A fitted model's guesses for real and hypothetical materials:

Within ML-r²SCAN, an isolated V impurity in Zr [P6$_3$/mmc, No. 194] is found to have a solution energy relative to the elemental solute of 0.6 eV.

The (001) surface of Mg3NiSi3 [C2/m] was studied in ML-r²SCAN, where its adsorption energy E$_{ads}$ of H at the r2SCAN level equals -0.3 eV.

A Pd dopant on an In site in Ag1 In1 Mg1 Se3 [Cm, No. 8] was studied in ML-r2SCAN+rVV10 with HSE06 band edges (remark: further charges may be stable), where its (0/1-) charge transition level above the VBM equals 0.6 eV.

a FeB$_4$/Ga$_2$AsP(110) Schottky junction was studied in ML-r2SCAN with HSE06 band edges (remark: this method failed a lab check), where its n-type Schottky barrier equals 0.9 eV.